Surrogate-model predictions

Cl on Si's site next to S on C's site in 4H-SiC in P63mc was studied in ML-estimated HSE06 (remark: shallow levels aren't counted), where its (+1/+2) level relative to the valence band maximum equals 1.37 eV. Within ML-estimated HSE06, substitutional magnesium on the boron site complexed with an interstitial sodium atom in h-boron nitride is found to have a binding energy Eb (positive if bound) for EF at midgap of 2.13 eV. Within ML-predicted HSE06, oxygen on the lanthanum site complexed with an interstitial carbon atom in rhombohedral perovskite lanthanum aluminium oxide is found to have a binding energy Eb (positive if bound) for neutral defects of 4.39 eV. Substitutional calcium on the zirconium site complexed with substitutional indium on the zirconium site in monoclinic zirconium(IV) oxide in P21/c was studied in estimated HSE06, where its binding energy Eb (positive if bound) for Ca_Zr⁰ + In_Zr⁰ -> (Ca_Zr-In_Zr)⁰ equals 0.82 eV. Substitutional lanthanum on the gallium site complexed with a native oxygen interstitial in beta-gallium sesquioxide was studied in ML-estimated HSE06, where its binding energy Eb (positive if bound) for La_Ga⁰ + O_i⁺¹ -> (La_Ga-O_i)⁺¹ equals 0.47 eV. A vacancy complexed with an interstitial cobalt atom in diamond cubic elemental silicon in Fd-3m was studied in estimated HSE06, where its binding energy Eb (positive if bound) for V_Si⁻² + Co_i⁰ -> (V_Si-Co_i)⁻² equals 2.01 eV. Substitutional hafnium on the gallium site complexed with a gallium-site vacancy in hexagonal gallium mononitride was studied in ML-HSE06, where its binding energy Eb (positive if bound) for Hf_Ga⁺¹ + V_Ga⁻³ -> (Hf_Ga-V_Ga)⁻² equals 1.88 eV. An interstitial cobalt atom complexed with an interstitial nitrogen atom in diamond-cubic germanium was studied in ML-predicted HSE06 (remark: shallow levels aren't counted), where its (0/+1) level relative to the valence band maximum equals 0.12 eV. Within ML-HSE06, Si on Al's site next to Sn on Al's site in alpha-Al2O3 in R-3c is found to have a binding energy Eb (positive if bound) for Si_Al⁺¹ + Sn_Al⁻¹ -> (Si_Al-Sn_Al)⁰ of 0.69 eV. Within estimated HSE06, substitutional silicon on the copper site complexed with a copper-site vacancy in cuprite (red copper oxide) is found to have a binding energy Eb (positive if bound) for neutral defects of 2.09 eV. Within ML-estimated HSE06, substitutional chlorine on the arsenic site complexed with substitutional nitrogen on the arsenic site in cubic gallium monoarsenide is found to have a binding energy Eb (positive if bound) for Cl_As⁺¹ + N_As⁰ -> (Cl_As-N_As)⁺¹ of 0.26 eV. Substitutional beryllium on the titanium site complexed with substitutional gallium on the titanium site in anatase titanium(IV) oxide was studied in estimated HSE06 (remark: shallow levels aren't counted), where its (-1/0) level's depth below the conduction band minimum equals 2.67 eV. Substitutional rhenium on the titanium site complexed with a titanium-site vacancy in tetragonal strontium titanium trioxide in I4/mcm was studied in ML-estimated HSE06, where its binding energy Eb (positive if bound) for Re_Ti⁺¹ + V_Ti⁻⁴ -> (Re_Ti-V_Ti)⁻³ equals 0.23 eV. Within surrogate HSE06, an interstitial hydrogen atom complexed with an interstitial lithium atom in wurtzite aluminium nitride in P63mc is found to have a binding energy Eb (positive if bound) for H_i⁻¹ + Li_i⁺¹ -> (H_i-Li_i)⁰ of 0.98 eV. Substitutional gallium on the oxygen site complexed with substitutional magnesium on the silicon site in low quartz (silicon(IV) oxide) was studied in estimated HSE06, where its binding energy Eb (positive if bound) for EF at midgap equals 4.1 eV. Within surrogate HSE06, substitutional iodine on the oxygen site complexed with substitutional sodium on the hafnium site in baddeleyite-type hafnium(IV) oxide is found to have a binding energy Eb (positive if bound) for I_O⁺¹ + Na_Hf⁻³ -> (I_O-Na_Hf)⁻² of 1.96 eV. Within ML-r2SCAN, boron interstitial migration in zinc-blende ZnTe (charge state +3) is found to have a migration barrier of 0.91 eV. Substitutional beryllium on the silicon site complexed with substitutional calcium on the zirconium site in zircon (ZrSiO4) was studied in estimated HSE06 (remark: shallow levels aren't counted), where its (-3/-2) level relative to the valence band maximum equals 2.29 eV. Arsenic on the boron site complexed with substitutional scandium on the boron site in c-boron monoarsenide was studied in surrogate HSE06, where its binding energy Eb (positive if bound) for As_B⁺² + Sc_B⁰ -> (As_B-Sc_B)⁺² equals 0.07 eV. Within ML-HSE06, substitutional arsenic on the silicon site complexed with an interstitial hydrogen atom in sinoite (disilicon dinitride oxide) is found to have a binding energy Eb (positive if bound) for EF at midgap of 1.34 eV. Within ML-estimated HSE06, Lu on In's site next to S on O's site in bixbyite In2O3 in Ia-3 is found to have a binding energy Eb (positive if bound) for EF at the CBM of -0.22 eV. Substitutional gallium on the hafnium site complexed with substitutional phosphorus on the oxygen site in hafnium(IV) silicate (HfSiO4) in I41/amd was studied in estimated HSE06, where its binding energy Eb (positive if bound) for EF at the CBM equals -0.36 eV. Chromium interstitial migration in rhombohedral yttrium oxide fluoride (charge state +2) was studied in estimated r2SCAN, where its migration barrier equals 2.03 eV. Within ML-estimated HSE06, Na on Mo's site next to P on S's site in 2H-MoS2 in P63/mmc is found to have a binding energy Eb (positive if bound) for Na_Mo⁻² + P_S⁻¹ -> (Na_Mo-P_S)⁻³ of -0.41 eV. Substitutional silver on the hafnium site complexed with substitutional boron on the hafnium site in hafnium zirconate (HfZrO4) in Pc (alloy in an ordered configuration) was studied in ML-HSE06 (remark: shallow levels aren't counted), where its (-1/0) level relative to the valence band maximum equals 0.99 eV. Within ML-estimated HSE06, an interstitial hydrogen atom complexed with an interstitial manganese atom in bixbyite scandium sesquioxide is found to have a binding energy Eb (positive if bound) for H_i⁺¹ + Mn_i⁰ -> (H_i-Mn_i)⁺¹ of 0.7 eV. Substitutional hafnium on the indium site complexed with a native phosphorus interstitial in zinc-blende indium monophosphide was studied in surrogate HSE06, where its binding energy Eb (positive if bound) for EF at midgap equals 0.12 eV. Substitutional potassium on the magnesium site complexed with substitutional scandium on the magnesium site in periclase (magnesium monoxide) was studied in surrogate HSE06 (remark: shallow levels aren't counted), where its (0/+1) level relative to the valence band maximum equals 0.42 eV. Within ML-HSE06, substitutional carbon on the nitrogen site complexed with substitutional lutetium on the silicon site in β-trisilicon tetranitride (remark: shallow levels aren't counted) is found to have a (+1/+2) level relative to the valence band maximum of 0.5 eV. P migration by the interstitial mechanism in Y2O3 in Ia-3 (bixbyite, charge -1) was studied in ML-estimated HSE06, where its migration barrier equals 1.5 eV. Within estimated HSE06, Al on W's site next to Fe on W's site in 2H-WS2 in P63/mmc (remark: shallow levels aren't counted) is found to have a (-1/0) level's depth below the conduction band minimum of 1.51 eV. Substitutional iron on the gallium site complexed with substitutional niobium on the gallium site in CuAu-type InGaAs2 (alloy in an ordered configuration) was studied in estimated HSE06, where its binding energy Eb (positive if bound) for Fe_Ga⁻¹ + Nb_Ga⁺² -> (Fe_Ga-Nb_Ga)⁺¹ equals 0.63 eV.